Estimates, from a fitted model

# ML-estimated bandgap [electron volts]; ML-estimated thermal conductivity [W/(m K)]; ML-estimated enthalpy of formation [eV atom⁻¹]; ML-estimated Debye temperature [K]
Sn₀.₇Zn₀.₃S is 1.6 1.0 -0.60 230
Pnma BaZrS0.7Se2.3 is 1.4 1.0 -1.94 230
Cs₃Ce₂MoClO₈ is 3.0 1.5 -2.77 220
C2 Ag₄SrGe₂S₇ is 2.1 0.29 -0.63 220
P3221 HgS0.3Te0.7 is 0.46 0.51 -0.20 130
Bi₂Zn₃S₆ is 1.6 1.0 -0.63 230
NaAl0.2Fe0.8O2 is 2.6 4.5 -2.01 480
BaSF₀.₁₂O₃.₈₈ is 7.9 1.9 -2.57 320